A fitted model's guesses:

With ML-r2SCAN+rVV10 and r2SCAN, we obtain for orthorhombic CdCoTeSe [I212121, no. 24] a highest polar longitudinal frequency of 228 cm-1.
Calculations on Ba2AuZn3Ga4 [P-4m2] with ML-r2SCAN meta-GGA yield a resistivity times mean free path along best axis of 12.3 ×10⁻¹⁶ Ω m².
Calculations on orthorhombic Rb2RhOBr5 [Cmcm, no. 63] with ML-HSE06 hybrid DFT yield a refractive index of 1.92.
Calculations on orthorhombic LaTaIr4Pd4Rh8 [Amm2, no. 38] with ML-r2SCAN meta-GGA yield a highest plasma frequency of 4.36 eV.
With ML-DD-RSH-CAM, we obtain for Zr replacing Sc (ZrSc) in rhombohedral ScSbSe3 [R3m, no. 160] (remark: further charges may be stable) a transition level below conduction band (0/-1) of 0.13 eV.
With ML-r2SCAN meta-GGA, we obtain for triclinic cadmium gallium bismuth oxide (Cd2GaBiO5) [P-1, no. 2] an electron polaron binding of 103 meV.
With ML-r2SCAN meta-GGA, we obtain for SeNbPt2Ga2 [P-3m1] an elastic constant (C33) of 91 GPa.
Calculations on Be3In3Cu6S13 [I-43m] with ML-r2SCAN meta-GGA yield a lowest plasmon of 1.8 eV.
With ML-r2SCAN+rVV10, we obtain for CsMnScS3 [C2/c] a largest spin moment within a sphere of 3.99 μB.
Calculations on tetragonal Hf2SbAu [P4/mmm, no. 123] with ML-r2SCAN meta-GGA yield a states at Fermi level with spin-orbit coupling of 0.585 per eV per atom.
With ML-r2SCAN meta-GGA, we obtain for hexagonal zirconium tantalum gallium carbide (ZrTaGaC) [P63mc, no. 186] a rms Fermi velocity of 5.46 ×10⁵ m/s.
With ML-r2SCAN with spin–orbit coupling, we obtain for Sr2In2O5 [Pnma] a valence spin splitting of 0.00 meV.